Machine-learning estimates for materials that may not exist (not calculations):

With ML-DFT (r2SCAN), we obtain for an amorphous SiO₂/HfO₂ gate stack with 75% Lu–25% Eu oxide dipole layer (remark: a learned potential made the glass; this method failed a lab check; the HfO2 is largely crystalline) a threshold voltage shift of -0.302 V.

Calculations on the Ta_{W} defect in orthorhombic Lu₂WO₆ (P2₁2₁2₁) with ML-r2SCAN with HSE06 band edges (remark: further charges may be stable) yield a (0/−1) thermodynamic transition level above the valence band edge of 1.24 eV.